None of the values below was calculated or measured; each is a machine-learned estimate of what the named method would yield. Some random noise has been added.

The table lists the estimated HSE06 hybrid DFT binding energy (positive if they attract) (between neutral defects) for the Fe–C complex (Fe_Al–C_N) in 2H-aluminum nitride as about 2.4 eV.
If you need the relaxed work of separation (impurity left on the energetically preferred surface) for the Cu(001)/MgB2(10-11) interface after the addition of 8.7e14 C atoms per square centimetre (remark: not checked against measurements), estimated r2SCAN meta-GGA gives 1.2 J/m2.
For a system consisting of substitutional Zn in the interfacial region of NiSi2/Si(110) (remark: an idealized interface), the estimated r2SCAN meta-GGA bulk-to-interface segregation energy is -2.5 eV.
Within the estimated HSE06 hybrid DFT approximation, the pairing energy (> 0 is attractive) for neutral pair from neutral constituents for the copper–barium complex ($\mathrm{Cu_{Ge}}$–$\mathrm{Ba_{Ge}}$) in diamond-cubic germanium takes the value 1.6 eV.
Turning to the Ag(111)/tetragonal zirconia-type ZrO2(001) stack with 10.8 atoms/nm² of F between the layers (remark: not checked against measurements), the estimated r2SCAN meta-GGA relaxed work of separation (impurity left on the energetically preferred surface) amounts to 1.09 J/m2.
Next is a single W interstitial at the Ge(111) face beneath a layer of Sc (hcp) (remark: an idealized interface), where estimated r2SCAN meta-GGA puts the segregation energy (negative when the best interface site is more stable than a site inside the semiconductor) at -2.8 eV.
Checked the estimated r2SCAN meta-GGA interface segregation energy for a single Ag interstitial at the Ge(001) face beneath a layer of Ti5Ge3 (remark: an idealized interface) and got -2.0 eV.
Estimated r²SCAN+rVV10 film-substrate work of separation (including relaxation, with the impurity remaining on the surface where it is more stable) for the Cu(001)/Pd2Si(11-21) boundary decorated with 8.5e14 F atoms per square centimetre (remark: this method has passed no lab check, and failed one on pairs that react): about 1.0 J/m2.
For the segregation energy (energy change on moving the dopant from inside the semiconductor to its most stable interface site) for interstitial B at an interface site in the Gd3Si5/Ge(110) stack (remark: an idealized interface), the estimated r2SCAN meta-GGA value is about -3.4 eV.
The relaxed separation energy per unit area for the interface between Tl(0001) and B-terminated W2B(001) containing 4.1 F atoms per square nanometre (remark: this method has passed no lab check, and failed one on pairs that react), according to estimated r²SCAN+rVV10, is 1.05 J/m2.
System: a substitutional In atom at an interface site in the Pt3Si/Ge(111) stack (remark: an idealized interface); functional: estimated r2SCAN meta-GGA; bulk-to-interface transfer energy (dopant energy at the best interface site minus that in the semiconductor): about -1.2 eV.
For Pt3Sn(111) deposited over a sheet density of 6.1e14 N atoms per cm² on S-terminated Ti2SC(0001) (remark: not checked against measurements), the film-substrate work of separation (including relaxation, with the impurity remaining on the surface where it is more stable) expected from estimated r2SCAN meta-GGA is 0.45 J/m2.
Evaluating the E_b (positive means attraction) for neutral pair from neutral constituents for the complex formed by the vacancy and substitutional Zn in Ge with estimated HSE06 hybrid DFT gives 1.2 eV.
Applied to interstitial B at the interface of Si(001) with an overlayer of a-Nb2O5 (remark: an idealized interface; a learned potential made the glass), estimated r2SCAN meta-GGA gives the segregation energy (best interface site versus semiconductor bulk, negative values favour pile-up) as -4.6 eV.
Checked the estimated HSE06 hybrid DFT pairing energy (positive means attraction) for neutral pair from neutral constituents for interstitial Co next to interstitial Pt in BN (F-43m) and got 4.0 eV.
The estimated r²SCAN+rVV10 data give the relaxed separation work for TiAl(101) on IrO2(100) with an amount of F equivalent to 2/3 ML where the two meet (remark: this method has passed no lab check, and failed one on pairs that react) as 3.7 J/m2.
With the estimated r2SCAN meta-GGA functional, the interfacial segregation energy (energy at the preferred interface site, taking the semiconductor interior as zero) for interstitial Mn located at the Ge(110)/TiNi2Ga boundary (remark: an idealized interface) works out to -2.6 eV.
As for substitutional Si on the Ge site at the Ge(110) face beneath a layer of HfAl3 (remark: an idealized interface), the segregation energy with estimated r2SCAN meta-GGA comes out at 0.0 eV.
